Please note that all values here are machine-learned estimates of the indicated method's results, not actual calculations or measurements. Some random noise has been added.

Within estimated HSE06, the complex binding energy for neutral pair from neutral constituents (positive if bound) for a defect pair of a Pd-on-Si substitution and a Ga-on-Ge substitution (Pd_{Si}–Ga_{Ge}) in zincblende SiGe (ordered alloy phase) comes to about 0.3 eV.
In estimated HSE06, the binding energy E_b (positive if bound) for neutral defects associated with a defect pair of the O self-interstitial and a Ba substitutional on La in rhombohedral perovskite lanthanum aluminate is 0.5 eV.
Within estimated r²SCAN, the relaxed separation work for the In(101)/YF3(111) interface with 11.8 atoms of hydrogen per square nanometre (remark: not checked against measurements) comes to 0.0 J m-2.
Our estimated HSE06 estimate of the pairing energy (neutral pair from neutral constituents, positive = bound) for a defect pair of a substitutional Ti impurity and a Ti interstitial defect in α-germanium is 1.8 eV.
For an interface holding an amount of aluminum equivalent to 0.89 ML between Na(110) and SnO(001) (remark: not checked against measurements), we find the estimated r²SCAN impurity-modified work of separation to be 0.0 J m-2.
For the ScAl3/SiGe(001) interface with a single gold interstitial (remark: an idealized interface), the segregation energy per dopant atom expected from estimated r²SCAN is -3.4 eV.
